Compound  Symmetry  Functional  Modulus of rigidity [GPa]
Li5SbS  No. 109  ML-r2SCAN+rVV10  28.3
Pd6ZnTi4Mg  No. 48  ML-DFT-r2SCAN  43.6
Lu5Y5B6Sb4O30  No. 12  ML-DFT-r2SCAN  62
BiGaSr  No. 58  ML-r2SCAN+rVV10  20.8